At the ML-HSE06 + spin-orbit coupling level, the In0.625Ga0.375As/AlAs0.625Sb0.375 heterojunction on AlP(001) (remark: this method failed a lab check) shows a conduction-band edge of the second layer above that of the first layer of 0.1 eV. At the ML-HSE06 + spin-orbit coupling level, In0.4375Ga0.5625P/GaP on GaAs(001) (remark: this method failed a lab check) shows a conduction-band edge of the second layer above that of the first layer of -0.2 eV. At the ML-HSE06 + spin-orbit coupling level, the InAs0.9375Sb0.0625/Cd0.4375Mg0.5625Se heterojunction on InP(110) (remark: this method failed a lab check) shows a conduction-band edge of the second layer above that of the first layer of 0.6 eV. According to ML-HSE06 + spin-orbit coupling, the GaAs0.25Sb0.75/In0.1875Al0.3125Ga0.5As heterojunction on AlP0.75Sb0.25(001) (remark: this method failed a lab check) has a conduction-band edge of the second layer above that of the first layer of -0.1 eV. According to ML-HSE06 + spin-orbit coupling, Ge/Si0.3125Ge0.6875 on GaAs(110) (remark: this method failed a lab check) has a conduction-band edge of the second layer above that of the first layer of 0.0 eV. According to ML-HSE06 + spin-orbit coupling, the Al0.875Ga0.125Sb/InAs0.75Sb0.25 heterojunction on ZnTe(001) (remark: this method failed a lab check) has a conduction-band edge of the second layer above that of the first layer of -1.3 eV. According to ML-HSE06 + spin-orbit coupling, the In0.4375Ga0.5625As0.0625P0.9375/GaAs0.25P0.75 heterojunction on GaSb(110) (remark: this method failed a lab check) has a conduction-band edge of the second layer above that of the first layer of 0.0 eV. According to ML-HSE06 + spin-orbit coupling, the Ge/Si0.96875Ge0.03125 heterojunction on Si0.875Sn0.125(001) (remark: this method failed a lab check) has a conduction-band edge of the second layer above that of the first layer of -0.7 eV. At the ML-HSE06 + spin-orbit coupling level, the In0.25Al0.75N/In0.3125Ga0.6875N heterojunction on Al0.1875Ga0.8125N(10−10) (remark: this method failed a lab check) shows a conduction-band edge of the second layer above that of the first layer of -0.8 eV. According to ML-HSE06 + spin-orbit coupling, the CdTe/MgSe0.4375Te0.5625 heterojunction on MgTe(001) (remark: this method failed a lab check) has a conduction-band edge of the second layer above that of the first layer of 0.7 eV. At the ML-HSE06 + spin-orbit coupling level, the Zn0.5Cd0.5S/In0.5625Al0.4375As0.3125P0.6875 heterojunction on GaAs(001) (remark: this method failed a lab check) shows a conduction-band edge of the second layer above that of the first layer of 0.5 eV. At the ML-HSE06 + spin-orbit coupling level, Mg0.0625Cd0.125Zn0.8125O/Mg0.1875Zn0.8125O on GaN(0001) (remark: this method failed a lab check) shows a conduction-band edge of the second layer above that of the first layer of 0.5 eV. According to ML-HSE06 + spin-orbit coupling, In0.5625Al0.4375As0.125P0.875/In0.3125Al0.5625Ga0.125P on GaAs(001) (remark: this method failed a lab check) has a conduction-band edge of the second layer above that of the first layer of -0.2 eV. At the ML-HSE06 + spin-orbit coupling level, the Si0.03125Ge0.96875/GaAs heterojunction on Zn0.625Cd0.375Se(001) (remark: this method failed a lab check) shows a conduction-band edge of the second layer above that of the first layer of 0.1 eV. At the ML-HSE06 + spin-orbit coupling level, the In0.25Ga0.75P0.9375Sb0.0625/Al0.25Ga0.75As0.625Sb0.375 heterojunction on GaAs(001) (remark: this method failed a lab check) shows a conduction-band edge of the second layer above that of the first layer of 0.1 eV. At the ML-HSE06 + spin-orbit coupling level, the ZnS0.3125Te0.6875/Al0.3125Ga0.6875Sb heterojunction on InP(110) (remark: this method failed a lab check) shows a conduction-band edge of the second layer above that of the first layer of 0.0 eV. According to ML-HSE06 + spin-orbit coupling, the Si0.96875Ge0.03125/Si heterojunction on Si0.5Ge0.5(001) (remark: this method failed a lab check) has a conduction-band edge of the second layer above that of the first layer of 0.0 eV. At the ML-HSE06 + spin-orbit coupling level, the In0.3125Ga0.6875As/Al0.875Ga0.125As heterojunction on InP(001) (remark: this method failed a lab check) shows a conduction-band edge of the second layer above that of the first layer of 0.6 eV. According to ML-HSE06 + spin-orbit coupling, the InAs0.4375P0.5625/AlAs heterojunction on InAs(001) (remark: this method failed a lab check) has a conduction-band edge of the second layer above that of the first layer of 0.6 eV. At the ML-HSE06 + spin-orbit coupling level, the In0.1875Al0.25Ga0.5625As/Al0.9375Ga0.0625As heterojunction on Ge(110) (remark: this method failed a lab check) shows a conduction-band edge of the second layer above that of the first layer of 0.0 eV. At the ML-HSE06 + spin-orbit coupling level, the In0.75Ga0.25P/Al0.375Ga0.625P heterojunction on In0.5Al0.5P(001) (remark: this method failed a lab check) shows a conduction-band edge of the second layer above that of the first layer of 0.0 eV. According to ML-HSE06 + spin-orbit coupling, the In0.8125Al0.125Ga0.0625As/In0.75Al0.25As0.6875P0.3125 heterojunction on In0.625Al0.375As(001) (remark: this method failed a lab check) has a conduction-band edge of the second layer above that of the first layer of 0.3 eV. According to ML-HSE06 + spin-orbit coupling, AlAs/MgSe0.9375Te0.0625 on GaAs(001) (remark: this method failed a lab check) has a conduction-band edge of the second layer above that of the first layer of 0.1 eV. At the ML-HSE06 + spin-orbit coupling level, the GaP0.6875Sb0.3125/GaAs heterojunction on AlAs0.5625Sb0.4375(001) (remark: this method failed a lab check) shows a conduction-band edge of the second layer above that of the first layer of -0.3 eV. At the ML-HSE06 + spin-orbit coupling level, the Cd0.375Mg0.625Se0.0625Te0.9375/MgTe heterojunction on CdTe(001) (remark: this method failed a lab check) shows a conduction-band edge of the second layer above that of the first layer of 0.5 eV. At the ML-HSE06 + spin-orbit coupling level, the Al0.6875Ga0.3125P/AlAs0.875Sb0.125 heterojunction on Al0.125Ga0.875As(001) (remark: this method failed a lab check) shows a conduction-band edge of the second layer above that of the first layer of 0.3 eV. According to ML-HSE06 + spin-orbit coupling, the In0.625Al0.375As0.25P0.75/In0.375Al0.3125Ga0.3125P heterojunction on GaAs0.75P0.25(001) (remark: this method failed a lab check) has a conduction-band edge of the second layer above that of the first layer of 0.0 eV. According to ML-HSE06 + spin-orbit coupling, CdS/Al0.5625Ga0.4375As on GaP0.5Sb0.5(001) (remark: this method failed a lab check) has a conduction-band edge of the second layer above that of the first layer of 1.0 eV. According to ML-HSE06 + spin-orbit coupling, the In0.9375Al0.0625P/In0.875Al0.125As heterojunction on In0.75Al0.25As(001) (remark: this method failed a lab check) has a conduction-band edge of the second layer above that of the first layer of -0.4 eV. At the ML-HSE06 + spin-orbit coupling level, the AlAs0.5Sb0.5/AlAs0.8125Sb0.1875 heterojunction on In0.375Al0.625As(001) (remark: this method failed a lab check) shows a conduction-band edge of the second layer above that of the first layer of -0.2 eV. According to ML-HSE06 + spin-orbit coupling, Al0.875Ga0.125Sb/In0.125Al0.125Ga0.75Sb on Hg0.1875Cd0.8125Se(110) (remark: this method failed a lab check) has a conduction-band edge of the second layer above that of the first layer of -0.4 eV. At the ML-HSE06 + spin-orbit coupling level, In0.5625Ga0.4375As/In0.8125Ga0.1875As0.75P0.25 on GaSb(001) (remark: this method failed a lab check) shows a conduction-band edge of the second layer above that of the first layer of 0.1 eV.